| formula | functional | remark | static dielectric constant |
|---|---|---|---|
| non-crystalline aluminum calcium barium oxynitride (Al0.51Ca0.27Ba0.22O0.589N0.444) | ML-DFT-r2SCAN | a learned potential made the glass | 13.4 |